Within ML-DFT-r2SCAN, tetragonal GdLu₂H₃O₃ in I4̄m2 is found to have an average linear thermal expansion coefficient at 300 K of 8.1 ×10⁻⁶ K⁻¹.